Neural-network predictions for real and hypothetical materials:

crystal  space group  system  functional  remark  result
Zn(10-10)–1L PtSe2 interface  -  -  ML-r2SCAN+rVV10 with HSE06 band edges  this method failed a lab check  electron barrier 0.74 eV
a-AlNbOx (Al:Nb = 90:10)  -  -  ML-r2SCAN+rVV10  a learned potential made the glass  formation energy -3.18 eV/atom
GeZrO4  R32, rhombohedral  (10-11)-oriented surface, from the bulk band edges  ML-DFT-r2SCAN  -  ionization energy 7.83 eV
Cu3Se2 on an AlGaN2(000-1) substrate  -  -  ML-DFT-r2SCAN  -  interface energy 1.67 J/m²
U3Na4Cs3Po8  R3, rhombohedral  -  ML-r2SCAN+rVV10  -  bulk modulus 20.5 GPa
Pd2Ir9Cu4La3  P-6m2, hexagonal  -  ML-DFT-r2SCAN  -  formation energy -0.41 eV/atom
ScNi2ErO5  Pmc21, orthorhombic  -  ML-r2SCAN+U and HSE06  -  static dielectric constant 16.5
NiZn on a 4H-SiC(000-1) substrate  -  -  ML-r2SCAN with HSE06 band edges  this method failed a lab check  electron barrier 1.18 eV
amorphous SiO2/HfO2 with an oxide layer of 50% Be and 50% Na  -  -  ML-DFT-r2SCAN  a learned potential made the glass; this method failed a lab check; the HfO2 is largely crystalline  threshold shift -0.869 V
a-Sn0.51Al0.17In0.16W0.16Ox  -  -  ML-r2SCAN+rVV10  a learned potential made the glass  density 6.27 g/cm³
ZnCa3O4  P4/mmm, tetragonal  -  ML-r2SCAN+rVV10  -  formation energy -2.81 eV/atom
C8H13I2ClO  P21  -  ML-r2SCAN+rVV10  -  mean electron effective mass 5.2 m_e
Li6PuMgCd2O9  Pmm2  -  ML-DFT-r2SCAN  -  estimated band gap 0.87 eV
amorphous As17Zr7Sb7S69  -  -  ML-r2SCAN+rVV10  a learned potential made the glass  density 3.14 g/cm³
interface between Ru(0001) and BiOCl(001)  -  -  ML-r2SCAN+rVV10 with HSE06 band edges  -  electron barrier -0.06 eV
AuCa2Ge  P4/mmm, tetragonal  (1 0 5)-oriented surface  an ML model of the study of adsorption in HSE06+D4 (starting from r2SCAN+rVV10's structures)  -  adsorption energy of H by HSE06+D4 -0.45 eV